Output of a DFT surrogate for known or invented materials (not first-principles results)

At the ML-HSE06 hybrid DFT level, Bi(HTeO3)(TeO3) in I-4 shows a high-frequency dielectric constant of 4.3.
At the ML-r2SCAN+rVV10 with HSE06 band edges level, the LaCu$_2$(10$\bar{1}$1)/trigonal GeO$_2$(10$\bar{1}$1) interface (remark: this method failed a lab check) shows an n-type SBH of 0.3 eV.
At the ML-r2SCAN meta-GGA level, Na3LaO3 in P-31m shows a m$_h$ of 5 mₑ.
At the ML-RPBE level, a (11$\bar{2}$)-oriented Ti$_8$N$_{11}$ surface in C2/m shows a DFT-RPBE adsorption energy E$_{ads}$ of O of 0.8 eV.
At the ML model of the study of adsorption in HSE06 (starting from r2SCAN's structures) level, a (0001)-oriented OsW$_3$Ta$_2$ surface in R$\bar{3}$m shows a HSE06 ΔE$_{ads}$(O) of -2.0 eV.
According to ML-r2SCAN meta-GGA, Rh$_2$Ir$_2$Zn$_3$Hf in P$\bar{4}$2m has a shear modulus of 84 GPa.
At the ML-r2SCAN meta-GGA level, TiNi$_2$Ga on an InAs(100) substrate shows an interfacial energy γ of 0.6 J/m².
At the ML-r2SCAN+rVV10 level, a SnS(100)/InGa$_3$N$_4$(010) [wurtzite (11-20)] stack (remark: this method failed a lab check) shows a separation work of 0.9 J/m².